Surrogate-model predictions

Within ML-r2SCAN+rVV10, a cubic ZnSe(100)/cubic CdF2(110) stack is found to have a separation work of 0.96 J/m^2.
a half-Heusler ThNiSn(110)/trigonal MgCl2(0001) stack was studied in ML-r2SCAN+rVV10, where its separation work equals 0.34 J/m^2.
a hexagonal Mo2GaC(10-12)/H-phase Ti2AlN(10-10) stack was studied in ML-r2SCAN+rVV10, where its separation work equals 3.36 J/m^2.
Within ML-r2SCAN+rVV10, a full-Heusler Co2MnSn(100)/tetragonal HfSiS(001) stack is found to have a separation work of 1.89 J/m^2.
Within ML-r2SCAN+rVV10, a cubic ZrO2(111)/loellingite FeAs2(001) stack is found to have a separation work of 0.88 J/m^2.
Within ML-r2SCAN+rVV10, Pnnm PtGe2(101) on P42/mnm RuO2(100) is found to have a separation work of 1.42 J/m^2.
Within ML-r2SCAN+rVV10, a TaN(10-11) (P-6m2)/tetragonal Nb5Te4(110) stack is found to have a separation work of 2.04 J/m^2.
a D8m W5Si3(100)/orthorhombic CoB(001) stack was studied in ML-r2SCAN+rVV10, where its separation work equals 3.53 J/m^2.
a bct In(101)/orthorhombic IrGe(001) stack was studied in ML-r2SCAN+rVV10, where its separation work equals 1.89 J/m^2.
a trigonal NiTe2(0001)/cubic GaN(110) stack was studied in ML-r2SCAN+rVV10 (remark: this method failed a lab check: work of separation), where its separation work equals 0.59 J/m^2.
Within ML-r2SCAN+rVV10, Fm-3m PbTe(110) on Fm-3m KCl(110) is found to have a separation work of 0.54 J/m^2.
Within ML-r2SCAN+rVV10, I-4 Ti3Ge(101) on Cmcm MgTi2O5(001) (remark: this method failed a lab check: work of separation) is found to have a separation work of 2.88 J/m^2.
a face-centered cubic Al(110)/cubic HfW2(100) stack was studied in ML-r2SCAN+rVV10, where its separation work equals 4.66 J/m^2.
a monoclinic Ta2Te3(20-1)/trigonal SrZn2P2(0001) stack was studied in ML-r2SCAN+rVV10 (remark: this method failed a lab check: work of separation), where its separation work equals 0.4 J/m^2.
Nb(110) on Ta2O5(110) (B-type pentoxide structure) was studied in ML-r2SCAN+rVV10 (remark: this method failed a lab check: a work of adhesion's change between two substrates), where its ideal work of separation (W_sep) equals 2.03 J/m^2.
Fddd TiSi2(001) on I4/mmm La2O2Te(103) was studied in ML-r2SCAN+rVV10 (remark: this method failed a lab check: work of separation), where its separation work equals 1.3 J/m^2.